Estimates, from a fitted model

For each compound: ML-estimated energy gap [eV]; ML-estimated energy of formation [eV/atom]; ML-estimated bulk modulus [GPa]; ML-estimated hardness [GPa]
BaLa2Sn3O10 is 3.90, -2.79, 163, 9
Ca2CdN2 is 1.47, -0.68, 80, 5.1
C6.3Sr0.7H2S6 [P-1] is 2.51, 0.02, 12.8, 2.0
Zn2GeS2O2 is 3.64, -1.35, 68, 4.2
La3Tb12Al2Bi3S30 is 1.84, -1.92, 72, 3.1
PrK0.94Rb0.06MgP2 is 1.63, -1.09, 44.0, 4.1
Na2In2SiSe6 [Cc] is 2.63, -0.87, 23.1, 1.8
Tl0.75Rb2.25AsO4 is 3.87, -1.73, 30.0, 1.6